Estimates, from a fitted model

# ML-estimated bulk modulus K [GPa]; ML-estimated energy of formation [eV per atom]; ML-estimated thermal conductivity k [W/(m K)]; ML-estimated Debye temperature θ_D [kelvin]
LaO6RbSi2: 59, -3.26, 1.67, 376
monoclinic As2F (C2/m): 24, -0.82, 3.35, 217
BPd: 210, -0.20, 39.5, 374
Pr0.4Nd0.6H2.9: 71, -0.63, 3.03, 394
TlAsO2: 24, -1.16, 1.60, 185
hexagonal Mn0.4Zn1.6P (P-62m): 77, -0.31, 2.45, 332
Nd1.58La0.42Zr2O7: 160, -3.82, 1.59, 504
cubic LiSe2 (Pa-3): 36, -0.68, 1.90, 254
CeGePd3: 110, -0.85, 4.78, 219
orthorhombic Al0.9218Zn0.0802Fe0.003HO2 (Pnma): 140, -2.54, 7.5, 849
cubic Al2Ba3Ge3O12 (Ia-3d): 120, -2.88, 3.36, 468
As2O: 23, -0.66, 5.2, 236
Pd4Ta3: 210, -0.37, 19.9, 277
BaNiGe3: 74, -0.51, 27.3, 313
hexagonal Ti3Ge0.74Si0.26C2 (P6_3/mmc): 180, -0.90, 33.4, 731
La3O11Ta3: 140, -3.51, 2.33, 393
BO6SbSn: 170, -2.02, 20.9, 545
LuInAg0.05Au1.95: 110, -0.68, 31.2, 175
CaCoGe3: 80, -0.42, 18.8, 314
PSb: 42, -0.04, 9.2, 253
orthorhombic V0.8Cr0.2As (Pnma): 130, -0.50, 5.4, 424
Al2Fe3Si2.91As0.09: 150, -0.39, 7.1, 635
Cd0.96Zn0.04P4: 61, -0.14, 2.48, 306
H5C5Br2N0.3O0.7: 10, -0.16, 1.88, 194
K1.07Na0.93MgPd2O6: 76, -1.38, 3.51, 375
Fe2MgSe4: 43, -0.65, 2.66, 228
In2Ir2O7: 220, -1.33, 7.6, 403
Co5O6: 200, -1.32, 11.0, 506
FeH6O6Si: 68, -1.55, 2.19, 548
B6Mg: 170, -0.18, 22.2, 1127
Cr2K8O16Ru3: 44, -1.76, 1.75, 303
O5SnZn3: 160, -1.85, 7.8, 437